Compound & Symmetry & Case & Method & Remark & Result \\
\hline
cubic Mo(110)/cubic CdSe(110) Schottky contact & - & - & ML-r2SCAN+rVV10 with HSE06 band edges & this method failed a lab check & Ec − EF at the interface -0.46 eV \\
BiPO4 & C2/c & (11-1) surface & ML-r2SCAN & - & ionization potential (IP) 6.52 eV \\
BaZnSe2 & Cmcm, orthorhombic & 300 K & ML-r2SCAN+rVV10 & - & phonon thermal conductivity of the isotopically pure crystal 1.40 W/m-K \\
La10In14Ga7Ag8Pt & I4mm, tetragonal & - & ML-r2SCAN & - & predicted band gap Eg 0.00 eV \\
Nb2Mo13 & P-1, triclinic & (01-1) surface plane & ML-r2SCAN & - & work function 4.26 eV \\
stack of two Nb3WTe8 monolayers & - & - & ML-r2SCAN+rVV10 & this method failed a lab check & W_sep 0.375 J m-2 \\
CsYSe4 & P4/nbm & - & ML-r2SCAN+rVV10 & - & formation energy from the elements -1.39 eV per atom \\
In0.3125Ga0.6875As0.5625P0.4375/AlSb on Al0.875Ga0.125P(001) & - & - & ML-HSE06 + spin-orbit coupling & this method failed a lab check & valence band step from AlSb to In0.3125Ga0.6875As0.5625P0.4375 -0.83 eV \\
Ti6SiN4 & P63/mmc, hexagonal & (10-13) surface plane & an ML model of the study of adsorption in HSE06 (starting from r2SCAN's structures) & - & HSE06 adsorption energy of H -1.35 eV \\
Mg2Zr6GeC & I4mm, tetragonal & - & ML-r2SCAN+rVV10 & - & predicted band gap Eg 0.00 eV \\
Tm2Hf2O7 & Fd-3m & Zr on Hf's site, in the growth that favours it most & ML-r2SCAN with HSE06 band edges & further charges may be stable & defect formation enthalpy with the Fermi energy at midgap 0.32 eV \\
Na2Lu2B2TeO10 & P21/c & at 300 K & ML-r2SCAN & - & phonon thermal conductivity of the isotopically pure crystal 3.4 W/m-K \\
Li4YP2 & R-3m, rhombohedral & - & ML-r2SCAN & - & predicted band gap Eg 0.00 eV \\
Lu2WO6 & P2/c, monoclinic & substitutional Zr on the Lu site (ZrLu) & an ML model of the study of a defect (r2SCAN, against HSE06's band edges) & further charges may be stable & energy of formation of the defect with the Fermi energy at the gap centre, in the growth limit that favours it -1.22 eV \\
MgxZn1−xO (x = 0.1875)/AlN on GaN(0001) & - & - & ML-HSE06 + spin-orbit coupling & this method failed a lab check & valence band step from AlN to Mg0.1875Zn0.8125O 0.47 eV \\
Sr2La2Al2As2O13 & P212121, orthorhombic & - & ML-r2SCAN & - & electronic part of the relative permittivity at the r²SCAN level 3.56 \\
MgCdGe2P4 & I-4, tetragonal & substitutional Zn on the Ge site (ZnGe) & an ML model of the study of a defect (r2SCAN, against HSE06's band edges) & further charges may be stable & energy of formation of the defect with the Fermi energy at the gap centre, in the growth limit that favours it 1.28 eV \\
Pb4ZrTiO12 & Cmmm, orthorhombic & - & ML-r2SCAN+rVV10 & - & mh* 1.86 m_e \\
Na2CuSbS4 & P-62m, hexagonal & - & ML-r2SCAN+rVV10 & - & electron band mass 0.48 m_e \\
PdGe2O6 & P42/mnm, tetragonal & (211) surface plane & ML-r2SCAN & - & surface energy 1.47 J m-2 \\
MgSe0.9375Te0.0625/GaP0.25Sb0.75 on GaSb(110) & - & - & ML-HSE06 + spin-orbit coupling & this method failed a lab check & valence band step from GaP0.25Sb0.75 to MgSe0.9375Te0.0625 -2.08 eV \\
La6ZnN2 & I4/mmm, tetragonal & - & ML-r2SCAN+rVV10 & - & predicted band gap Eg 0.00 eV \\
tetragonal YVO4(110) on a cubic ZnS(110) substrate & - & - & ML-r2SCAN+rVV10 with HSE06 band edges & - & valence band step from ZnS to YVO4 -2.67 eV \\
Ag2CoGeO4 & I-4, tetragonal & (120) surface plane, from the bulk band edges & ML-r2SCAN & - & ionization potential (IP) 5.82 eV \\
Sn5Rh3 & P4/mmm, tetragonal & (110) surface plane & ML-r2SCAN & - & r²SCAN adsorption energy of F -0.50 eV \\
LiInRh4O8 & F-43m & - & ML-r2SCAN & - & optical dielectric constant 7.08 \\
a-La0.6Ta0.4O1.9 on a SiGe substrate & - & - & ML-r2SCAN with hybrid band edges & a learned potential made the glass; this method failed a lab check & conduction band step from SiGe to La0.6Ta0.4O1.9 2.07 eV \\
BaFeRuO6 & P312 & - & ML-r2SCAN+U and HSE06 & - & optical dielectric constant 6.38 \\
Sr3LaV2O8 & Amm2 & - & ML-r2SCAN+U & without LO-TO splitting & top zone-centre optical mode 682 1/cm \\
Nb3Ga2 & P4/mbm, tetragonal & - & ML-r2SCAN & - & bulk resistivity at room temperature 17.5 micro-ohm cm \\
CsHS6 & P21/m, monoclinic & - & ML-r2SCAN+rVV10 & - & electron band mass 1.55 m_e \\
WTiC2 & Imm2, orthorhombic & - & ML-r2SCAN & - & Drude plasma energy ħΩ_p 2.89 eV \\